Estimated by a model fitted to DFT

{"formula": "YPd3(100) [Pm-3m]/Ca4Al6O13(100) [I-43m]", "xc": "surrogate r²SCAN+rVV10", "remark": "this method failed a lab check: work of separation", "work of interfacial separation [J/m^2]": 1.57}
{"formula": "ThN(110) [Fm-3m]/YF3(010) [Pnma]", "xc": "surrogate r²SCAN+rVV10", "remark": "this method failed a lab check: work of separation", "work of interfacial separation [J/m^2]": 0.85}